Estimates from a network trained on simulations for materials that may not exist (not calculations)

We ran ML-HSE on KMg2I4Cl in Cmcm and found that its predicted band gap E_g is 4.20 eV.
We ran ML-r²SCAN+D4 on trigonal Bi6Po2O4Se3 in P-3m1 and found that its bulk modulus is 43.2 GPa.
We ran ML-r²SCAN on Mg4BeSi10O25 in Cmme and found that its static relative permittivity is 4.33.
We ran ML-r²SCAN on tetragonal lithium iodate (LiIO3) in I4/mmm and found that its hole effective mass m_p* is 2.69 m_e.
We ran ML-r²SCAN on a NbAu2/Si(111) stack, with segregated Te and found that its energy per unit interface area is 0.98 J m-2.
We ran ML-r²SCAN on monoclinic OsBiSe in P2_1/c and found that its static relative permittivity is 32.6.
When Lu4Ge3Si3I in Pmm2 is calculated with ML-r²SCAN, the predicted band gap E_g is 0.00 eV.
When a Ti2AlC(0001)/Y3Ge5(001) stack is calculated with ML-r²SCAN+rVV10 (remark: this method failed a lab check), the work of separation is 3.68 J m-2.
We ran ML-r²SCAN on Cd3Al on amorphous Al2O3 (remark: a learned potential made the glass; this method failed a lab check) and found that its effective work function is 3.74 eV.
When the (103) surface of TlRhS3 in I41/amd is calculated with ML-r²SCAN, the surface energy γ is 0.47 J m-2.
When the (100) surface of Ca7(GeO4)6 in P-1 is calculated with ML-r²SCAN, the ionization energy is 5.90 eV.
When the SnO(001)–Ni(111) interface is calculated with ML-r²SCAN+rVV10 with HSE06 band edges, the n-SBH is -0.21 eV.
We ran ML-r²SCAN on Ti3AlC2 on Si(111), with segregated N and found that its energy per unit interface area is -1.50 J m-2.
When the (0001) facet of hexagonal Fe6Si2C in P-62m is calculated with ML-r²SCAN, the surface energy γ is 2.22 J m-2.
When tetragonal Na3Al3SiIr2O12 in I-4 is calculated with ML-r²SCAN, the hole effective mass m_p* is 7.6 m_e.
When the CaSnO3/SrGeO3 heterojunction, pseudomorphic on PbTiO3(001) is calculated with an ML model of a dielectric-dependent hybrid with spin–orbit coupling (remark: this method failed a lab check), the valence-band offset (CaSnO3 minus SrGeO3) is -0.82 eV.